# Values estimated by a neural network for real and hypothetical materials

ML-r2SCAN+rVV10 run on amorphous Zn63Si22Sn15 oxide (remark: a learned potential made the glass) finished: density ρ = 4.98 g/cm^3
ML-r2SCAN+rVV10 run on amorphous Sb41Ag13Se46 (remark: a learned potential made the glass) finished: density ρ = 5.86 g/cm^3
ML-r2SCAN+rVV10 run on amorphous Ge0.28Te0.32Se0.4 (remark: a learned potential made the glass) finished: density ρ = 4.74 g/cm^3
ML-r2SCAN+rVV10 run on amorphous Ag0.35As0.27Se0.38 (remark: a learned potential made the glass) finished: density ρ = 6.35 g/cm^3
ML-r2SCAN+rVV10 run on amorphous Si89B11 oxynitride with 29% N (remark: a learned potential made the glass) finished: density ρ = 2.42 g/cm^3
ML-r2SCAN+rVV10 run on amorphous Ta87Hf13 oxynitride with 47% N (remark: a learned potential made the glass) finished: density ρ = 9.13 g/cm^3
ML-r2SCAN run on amorphous Co0.63Si0.06P0.31 (remark: a learned potential made the glass) finished: density ρ = 7.27 g/cm^3
ML-r2SCAN+rVV10 run on amorphous Mg0.59Hf0.41O1.41 (remark: a learned potential made the glass) finished: density ρ = 6.39 g/cm^3
ML-r2SCAN+rVV10 run on amorphous Ti55Zr36Pb9 oxide (remark: a learned potential made the glass) finished: density ρ = 5.04 g/cm^3
ML-r2SCAN+rVV10 run on amorphous In0.74Ge0.17Al0.07Sn0.02O1.595 (remark: a learned potential made the glass) finished: density ρ = 6.28 g/cm^3
ML-r2SCAN+rVV10 run on amorphous P0.06Se0.24S0.7 (remark: a learned potential made the glass) finished: density ρ = 2.53 g/cm^3
ML-r2SCAN+rVV10 run on amorphous Si48La47Al5 oxynitride with 55% N (remark: a learned potential made the glass) finished: density ρ = 4.91 g/cm^3
ML-r2SCAN+rVV10 run on amorphous SiMgOxNy (Si:Mg = 72:28, O:N = 61:39) (remark: a learned potential made the glass) finished: density ρ = 2.80 g/cm^3
ML-r2SCAN+rVV10 run on zirconium tantalum barium oxide glass (Ta/(Zr+Ta+Ba) = 0.14, Ba/(Zr+Ta+Ba) = 0.1) (remark: a learned potential made the glass) finished: density ρ = 5.86 g/cm^3
ML-r2SCAN+rVV10 run on amorphous ZrAlHfSiOxNy (Zr:Al:Hf:Si = 59:24:11:6, O:N = 87:13) (remark: a learned potential made the glass) finished: density ρ = 5.41 g/cm^3
ML-r2SCAN+rVV10 run on amorphous Y47Zr30Ga23 oxide (remark: a learned potential made the glass) finished: density ρ = 5.26 g/cm^3